# Machine-learning estimates for known or invented materials

amorphous Fe81Al19 oxide by ML-r2SCAN+rVV10 (remark: a learned potential made the glass) -> mean bond length 1.994 Å
Ga2 Mn1 O8 W1 (space group Cmmm, No. 65) by ML-r2SCAN+U -> log moment slope with log volume 0.46
Cr2 Li2 Se7 (space group P1̄, No. 2) by ML-r2SCAN with spin–orbit coupling -> valence spin splitting coefficient α 0.0000 eV Å
Cs1 F6 I1 (space group R3̄, No. 148) by ML-r2SCAN shifted to the HSE06 gap -> efficiency of an ideal solar cell 0.5 μm thick by direct absorption 0.0 %
As3 La9 P2 Te4 (space group P3̄m1, No. 164) by ML-r2SCAN+rVV10 -> cohesive energy 5.49 eV/atom
Bi3 O9 Tl1 Zn4 (space group P2/c, No. 13) by ML-r2SCAN -> isochoric specific heat at 298 K 0.285 J/(g K)
Ca1 Rh6 S12 Ti1 (space group P3m1, No. 156), for T = 300 K by ML-r2SCAN -> median lifetime (heat carriers) 13.2 ps
C4 Ge1 Mo6 Os4 Ti3 (space group P6₃/mmc, No. 194) by ML-r2SCAN -> transverse sound speed 3.69 km/s